# Values estimated by a neural network for possibly hypothetical materials (not first-principles results)

| compound | symmetry | functional | remark | result |
|---|---|---|---|---|
| amorphous As₀.₈₉Si₀.₁₁ | - | ML-HSE06 | a learned potential made the glass | estimated energy gap excluding band tails 1.80 eV |
| Zr₅TiN₂ | Pmma | ML-r²SCAN | - | bulk modulus B0 144 GPa |
| Ta₂MoS₆ (2L) | - | ML-r2SCAN+rVV10 | this method failed a lab check | work of adhesion 0.368 J/m^2 |
| KₓNa₁₋ₓTaO₃ (x = 0.5)–BaₓSr₁₋ₓGeO₃ (x = 0.5) heterointerface on a (001) PrScO₃ substrate | - | an ML model of a dielectric-dependent hybrid + spin-orbit coupling | this method failed a lab check | conduction band step from the first layer to the second layer -1.84 eV |
| R-3m NaInSe2(10-14) on R-3m CuRhO2(10-14), fit 2 | - | ML-r2SCAN+rVV10 | this method failed a lab check | interfacial work of separation 1.21 J/m^2 |
| Zn₇K₃N₂ | Cmmm | ML-r2SCAN+rVV10 | - | estimated energy gap 0.00 eV |
| amorphous lead-selenium (10 at.% Pb and 90 at.% Se) | - | ML-r2SCAN+rVV10 | a learned potential made the glass | E-modulus 13.7 GPa |
| ScInO₃(213̄0) | P6₃/mmc | ML-r²SCAN | - | surface energy γ 1.26 J/m^2 |